Estimated by a model fitted to DFT

Crystal & Theory & Remark & Work of separation W_sep [J/m2] \\
\hline
Cmc21 Si2N2O(110) on Pnma YAlO3(100) & ML-estimated r2SCAN+rVV10 & - & 1.92 \\
P6̄m2 TaN(101̄0) on an I4/mmm Gd₂BiO₂(101) substrate & ML-estimated r2SCAN+rVV10 & - & 1.12 \\
F4̄3m ZnSe(111)B on a P3̄m1 SrMg₂Sb₂(0001) substrate & ML-estimated r2SCAN+rVV10 & - & 1.06 \\
P6₃/mcm Zr₅Al₃C(0001) on a P6₃/mmc Mg(0001) substrate & ML-estimated r2SCAN+rVV10 & - & 2.21 \\
Fm3̄m LaTe(100) on a Fm3̄m TaC(100) substrate & ML-estimated r2SCAN+rVV10 & - & 1.41 \\
R3̄m Sb₂Te₃(0001) on a R3̄c Ga₂O₃(0001) substrate & ML-estimated r2SCAN+rVV10 & - & 0.4 \\
Im3̄m Nb(110) on a Pnma ZrPtGe(001) substrate & ML-estimated r2SCAN+rVV10 & - & 3.91 \\
Fm-3m Co2FeAl(100) on I41/amd YSi2(001) & ML-estimated r2SCAN+rVV10 & - & 5.45 \\
I4/mmm MoSi₂(101) on an Ia3̄ Y₂O₃(110) substrate & ML-estimated r2SCAN+rVV10 & this method failed a lab check: work of separation & 1.37 \\
Pbcn W₂C(010) on a C2/m ZnV₂O₆(001) substrate & ML-estimated r2SCAN+rVV10 & this method failed a lab check: work of separation & 2.39 \\
Sc(0001)/YAlO₃(100) (orthorhombic perovskite type) stack & ML-estimated r2SCAN+rVV10 & this method failed a lab check: a work of adhesion's change between two substrates & 2.26 \\
Ta(110)/SrMoO₄(001) (scheelite type) stack & ML-estimated r2SCAN+rVV10 & this method failed a lab check: a work of adhesion's change between two substrates & 1.77 \\